Surrogate-model predictions

## diamond-cubic germanium in Fd-3m, Coᵢ-Ga_Ge
ML-predicted HSE06 results
binding energy (positive if they attract) (between neutral defects): 1.17 eV

## rutile tin dioxide, Sr_Sn-Sb_Sn
surrogate HSE06 results
binding energy (positive if they attract) (Sb_Sn(+1) + Sr_Sn(-2) → Sb_Sn–Sr_Sn(-1)): 0.97 eV